RuAl (110)/RuO$_2$ (100) interface by ML-r2SCAN+rVV10 (remark: this method failed a lab check) => work of separation 3.03 J/m²